# Properties predicted by machine learning for possibly hypothetical materials (not calculations)

According to ML-DFT (r2SCAN), PdTc/a-Al₂O₃, with 4.5 interfacial O atoms per nm² (remark: a learned potential made the glass; this method failed a lab check) has an effective work function of 5.46 eV.

According to ML-DFT (r2SCAN), largely disordered LuNb/a-SiO₂ (remark: a learned potential made the glass; this method failed a lab check) has an effective work function of 3.28 eV.

At the ML-DFT (r2SCAN) level, crystalline Zr₃AlC₄/a-HfO₂, with 7 interfacial O atoms per nm² (remark: a learned potential made the glass; this method failed a lab check) shows an effective work function of 3.95 eV.

At the ML-DFT (r2SCAN) level, TiW/a-ZrO₂, with 4.5 interfacial O atoms per nm² (remark: a learned potential made the glass; this method failed a lab check) shows an effective work function of 3.81 eV.